# Output of a DFT surrogate for known or invented materials

When amorphous Ga29Se49S22 is calculated with ML-r²SCAN+rVV10 (remark: a learned potential made the glass), the material density is 4.10 g/cm^3.
We ran ML-r²SCAN+rVV10 on amorphous Si<sub>0.62</sub>Mg<sub>0.28</sub>Nb<sub>0.1</sub>O<sub>x</sub> (remark: a learned potential made the glass) and found that its material density is 2.80 g/cm^3.